Learned estimates of DFT results for known or invented materials

- orthorhombic CoGe₂(110)/MgSe(110) (F4̄3m) interface: ML-r2SCAN+rVV10 (remark: this method failed a lab check) work per unit area to separate the interface into two free surfaces 0.93 J/m^2
- cubic AlAs(111)A/tetragonal BaTe₂(101) interface: ML-r2SCAN+rVV10 (remark: this method failed a lab check) work per unit area to separate the interface into two free surfaces 1.07 J/m^2
- Fm-3m Co2FeAl(111) on Fd-3m C(111): ML-r2SCAN+rVV10 (remark: this method failed a lab check) work per unit area to separate the interface into two free surfaces 5.39 J/m^2
- hexagonal YB₂(101̄1)/monoclinic B₄C(010) interface: ML-r2SCAN+rVV10 (remark: this method failed a lab check) work per unit area to separate the interface into two free surfaces 3.59 J/m^2
- orthorhombic NdRhO₃(100)/tetragonal TaO₂(100) interface: ML-r2SCAN+rVV10 (remark: this method failed a lab check) work per unit area to separate the interface into two free surfaces 2.98 J/m^2
- hexagonal MgB₂(101̄0)/tetragonal CuAl₂(110) interface, lattice match 4: ML-r2SCAN+rVV10 (remark: this method failed a lab check) work per unit area to separate the interface into two free surfaces 3.56 J/m^2
- Fm-3m BaS(100) on P-3m1 SrMg2Sb2(10-11): ML-r2SCAN+rVV10 (remark: this method failed a lab check) work per unit area to separate the interface into two free surfaces 0.69 J/m^2
- orthorhombic As₂SO₆(001)/cubic InAs(100) interface: ML-r2SCAN+rVV10 (remark: this method failed a lab check) work per unit area to separate the interface into two free surfaces 0.26 J/m^2